crystal; space group; system; method; remark; result
tetragonal La16Cr7C19 (lanthanum chromium carbide); I4/mmm, no. 139; -; ML-r2SCAN; without LO-TO splitting; ω_max(Γ) 968 cm^-1
rhombohedral CdGa4Sb4Se; R3m, no. 160; -; ML-r2SCAN and r2SCAN+rVV10; -; high-frequency dielectric constant 13.2
glassy Te48Ge21As16S15; -; -; ML-r2SCAN with HSE06's shift; "a learned potential made the glass; this method failed a lab check"; estimated Eg (Tauc) 0.77 eV
Cs2Np2SnSe6; C2/m; -; ML-HSE06; -; high-frequency dielectric constant 6.11
triclinic intermetallic Hf3V4Fe2; P-1, no. 2; -; ML-PBEsol; -; electron-phonon resistivity at 300 K 58 micro-ohm cm
cubic intermetallic CuZn; Pm-3m, no. 221; Cu_Zn + Zn_Cu antisite pair, charge: 0; ML-r2SCAN+rVV10; -; ΔE for site exchange of a nearby atom pair 0.31 eV
orthorhombic CsLiCdTe2 (cesium lithium cadmium telluride); Cccm, no. 66; calculated at 300 K; ML-r2SCAN+rVV10; -; isotope-pure lattice thermal conductivity (LTC) 0.99 W/(m K)
AlAs–Ge0.5625Si0.4375 heterointerface, coherently strained to (001)-oriented In0.4375Al0.5625P; -; -; ML-HSE06 + spin-orbit coupling; this method failed a lab check; Ev(AlAs) - Ev(Si0.4375Ge0.5625) -0.86 eV
orthorhombic RbSbAl2O6; Pmn21, no. 31; -; ML-HSE06; -; high-frequency dielectric constant 2.76
Al0.1875Ga0.8125As0.25Sb0.75/InP0.6875Sb0.3125 on GaSb(001); -; -; ML-HSE06 + spin-orbit coupling; this method failed a lab check; Ev(Al0.1875Ga0.8125As0.25Sb0.75) - Ev(InP0.6875Sb0.3125) 0.33 eV
hexagonal CsNiO2 (cesium nickel oxide); P622, no. 177; -; ML-r2SCAN+U+rVV10; -; estimated energy gap 1.62 eV
cubic ordered AlAs0.25P0.75; P-43m, no. 215; As_Al + Al_As antisite pair, charge: 0; ML-r2SCAN; -; ΔE for site exchange of a nearby atom pair 3.21 eV
aluminum containing dissolved mercury at 900 kelvin; -; -; ML-r2SCAN; -; grain boundary segregation free energy -0.42 eV
Cu2MgSiS4(110)/La2O2Te(103) interface; -; -; ML-r2SCAN+rVV10 with HSE06 band edges; -; Ev(Cu2MgSiS4) - Ev(La2O2Te) -0.60 eV
largely disordered Hf3Pd deposited on a-ZrO2; -; -; ML-r2SCAN; a learned potential made the glass; unrelaxed work of separation 4.59 J m⁻²
cubic BaY2O4 (barium yttrium oxide); Fd-3m, no. 227; Na replacing Y; an ML model of the study of a defect (r2SCAN, against HSE06's band edges, with one trapped carrier's self-interaction removed); further charges may be stable; defect formation energy E_f (EF at midgap, most favorable chemical potentials) 0.33 eV